Estimated by a model fitted to DFT

formula & system & theory & complex binding energy for total charge +1 [eV] \\
\hline
α-quartz SiO2 & copper replacing a silicon atom paired with a H_i interstitial & ML-HSE06 & 1.32 \\